Calculated results with some random noise added

{"formula": "baddeleyite-type HfO2", "case": "Ti-C pair (Ti_Hf–C_O)", "xc": "approximate HSE06", "Eb for C_O^2+ + Ti_Hf^0 -> (C_O-Ti_Hf)^2+ (energy released on pairing) [eV]": 1.34}